Estimates, from a fitted model

For each compound: ML-estimated fundamental band gap [eV]; ML-estimated modulus of compression [GPa]; ML-estimated static permittivity
MgSe$_{0.3}$S$_{0.7}$, 4.78, 70, 15
Co0.05Ni0.95V2O6, 1.59, 107, 14
YAs$_{0.1}$N$_{0.9}$, 1.56, 154, 59
Ni0.92Cu0.08H2O2, 3.03, 60, 9
Zn$_{0.3}$Ga$_{0.7}$P$_{0.91}$S$_{0.09}$, 2.17, 82, 11
PbSe$_{0.79}$S$_{0.21}$, 0.24, 52, 240
Pt0.891O0.099Pd0.08Se2 (space group P-3m1), 0.86, 53, 22
Sc$_2$ZnO$_4$, 5.06, 173, 13
K$_4$GeSe$_{3.8}$S$_{0.2}$, 2.40, 17.3, 7.5
selenium hexafluoride, 6.77, 6.9, 3.6
Li2Ho2HgSnS7, 2.43, 51, 15
Rb$_2$Ba$_3$Ge$_2$Se$_8$, 2.46, 21.5, 10
InRbS$_2$O$_6$, 4.79, 27.2, 7.5
Ca2CdTe0.8Mo0.2O6 (space group P21/c), 3.40, 135, 17
ordered Mg$_{0.2}$Zn$_{0.8}$Se, 2.91, 61, 9
K$_{0.76}$Zn$_{0.5}$Ge$_{1.5}$Ga$_{0.24}$N$_3$, 3.10, 127, 10
Lu$_{0.53}$Dy$_{0.47}$VO$_4$, 3.63, 137, 11
FeBr$_{0.4}$I$_{1.6}$, 4.60, 18.6, 6.6
K$_2$Ni$_{0.75}$Mg$_{0.25}$O$_2$ (space group Immm, no. 71), 2.07, 41.5, 8
CdCs$_4$I$_6$ (space group P4/mnc, no. 128), 4.17, 10.1, 6.1
CoHoTe$_3$, 0.14, 51, 20
Bi$_{0.75}$Dy$_{0.25}$VO$_4$, 2.63, 86, 29
Ga3Bi6S10I, 1.29, 36.4, 40
In0.94Ga0.06N, 1.04, 133, 13